Surrogate-model predictions

crystal	symmetry	system	functional	remark	(2+/0) transition level above the valence band [eV]
monoclinic HfO2	P21/c	Sn on Hf's site next to interstitial Hf	ML-HSE06	shallow levels aren't counted	4.14